Machine-learning estimates, not calculations

I-42d ZnCN2(110) covered by I-42d CuGaS2(101) by ML-r2SCAN+rVV10 -> work of separation 1.11 J/m²